Machine-learning estimates, not calculations

Compound, Method, Remark, W_sep [J m⁻²]
MoP (10-10)/FePd (101) interface, ML-r2SCAN+rVV10, -, 3.3
BaO (100)/LuNiSb (100) interface, ML-r2SCAN+rVV10, -, 1.2
NiMnSb (100)/TiB (101) interface, ML-r2SCAN+rVV10, -, 3.8
ScPt3 (110)/TaAs (103) interface, ML-r2SCAN+rVV10, -, 3.2
VN (100)/InTe (100) interface, ML-r2SCAN+rVV10, -, 0.8
Cmcm YSi(010) on I-42d CuGaSe2(110), ML-r2SCAN+rVV10, this method failed a lab check: work of separation, 1.5
P-3m1 Nd2O3(0001) on I-42d MgSiAs2(110), ML-r2SCAN+rVV10, -, 1
Pnma GdAlO3(001) on Cc Cu2GeS3(010), ML-r2SCAN+rVV10, -, 1.3
HoMg (100)/Zr5Si3 (10-10) interface, ML-r2SCAN+rVV10, -, 2.8
CrB (021)/Pb (100) interface, ML-r2SCAN+rVV10, -, 2.6
Pm-3m RuAl(100) on I-42d MgSiAs2(101), ML-r2SCAN+rVV10, this method failed a lab check: work of separation, 4.2
Sm (0001)/CuS (0001) interface, ML-r2SCAN+rVV10, -, 4.7